ZnTaO$_3$F in P$\bar{1}$, triclinic, W incorporated on the Ta sublattice; ML-r²SCAN with HSE06 band edges (remark: further charges may be stable); ε(1+/0) − E$_v$ 4.10 eV
Pb$_{11}$CdGe$_4$Te$_{16}$ in Cm, monoclinic; ML-HSEsol; predicted band gap 0.68 eV
a-Fe$_{49}$P$_{21}$B$_{19}$Co$_{11}$; ML-r2SCAN meta-GGA (remark: a learned potential made the glass); per-atom formation energy -0.09 eV atom⁻¹
V$_2$CAs$_2$ in P$\bar{3}$m1, trigonal, (01$\bar{1}$1)-oriented surface; ML-r2SCAN meta-GGA; E$_{vac}$ − E$_F$ 4.98 eV
YbPdBi in P6$_3$mc, hexagonal; ML-r2SCAN meta-GGA; bulk resistivity at room temperature 44.2 μΩ cm
silicon–a-In$_2$O$_3$ interface; ML-r²SCAN with hybrid band edges (remark: a learned potential made the glass; this method failed a lab check); conduction band discontinuity (barrier for electrons) -1.58 eV
LiGeO$_2$F in Pnma, orthorhombic; ML-HSE06 hybrid DFT; predicted band gap 4.74 eV
FeNb$_2$Se$_4$ in C2/m, monoclinic, migration of the Se vacancy, path: the easiest; ML-r²SCAN on a learned potential's paths; activation barrier for hopping 1.42 eV
1L indium monoselenide on an osmium (10$\bar{1}$0) electrode; ML-r²SCAN+rVV10; work of adhesion W$_{adh}$ for rigid separation 3.60 J/m²
Fm-3m Au(100) on P-4m2 InGaP2(001) [zincblende (100)], fit 3; ML-r²SCAN+rVV10 with HSE06 band edges (remark: this method failed a lab check); Schottky barrier height for electrons 1.08 eV
a-Al$_2$O$_3$–HfO$_2$–Ta$_2$O$_5$ (33.6 mol% Al$_2$O$_3$, 60.1 mol% HfO$_2$, 6.3 mol% Ta$_2$O$_5$); ML-r²SCAN+rVV10 (remark: a learned potential made the glass); gravimetric density 6.87 g/cm^3
Li$_2$TlWClO$_8$ in P1, triclinic, at a temperature of 300 K; ML-r2SCAN meta-GGA; isotopically pure κ$_{ph}$ 0.59 W/(m·K)
Sr$_4$Ga$_4$SnSe$_{12}$ in P$\bar{4}$2$_1$c, tetragonal; ML-r²SCAN+rVV10; hole effective mass 2.01 mₑ
a-Al$_{27}$Sb$_{27}$Te$_{26}$As$_{20}$; ML-r2SCAN meta-GGA (remark: a learned potential made the glass); zero-frequency dielectric constant 21.2
Ir on AlSb(110); ML-r2SCAN meta-GGA; interfacial energy 0.03 J/m²
Sr$_6$YSc(BO$_3$)$_6$ in R$\bar{3}$, rhombohedral; ML-HSE06 hybrid DFT; high-frequency dielectric constant 2.96